README: all listed values are machine-learned estimates of what the stated method would give and should not be cited as calculations or measurements. Some random noise has been added.

The attachment energy (one extra neutral interstitial joining a neutral cluster, positive if bound) for a cluster of one Bi substituted next to a vacancy in Ge (Fd-3m) with interstitial O attached, according to ML-predicted HSE06, is 2.3 eV.
For the 1NN complex of the Ge monovacancy with one Ni atom in place of a host Ge atom in SiGe, the ML-predicted HSE06 pairing energy (isolated neutral defects minus neutral pair, positive if bound) is 0.1 eV.
Using ML-predicted HSE06, we find that the defect-pair binding energy (all species neutral, positive for attraction) for Hf on the Si sublattice paired with Sb at a site normally held by Ge at nearest-neighbour distance in SiGe is about 1.0 eV.
With exchange and correlation described by ML-predicted HSE06, the neutral-state binding energy for an interstitial Ti atom adjacent to substitutional Co on the Si site in Si (Fd-3m) is about 2.5 eV.
The ML-predicted HSE06 value of the attachment energy (one extra neutral interstitial joining a neutral cluster, positive if bound) for an interstitial Ni atom bound to a vacancy with three N on neighbouring lattice sites in germanium is 1.33 eV.
With exchange and correlation described by ML-predicted HSE06, the total binding energy (neutral cluster relative to all its separate neutral parts, positive if bound) for the N2AlV cluster in Si is 5.8 eV.
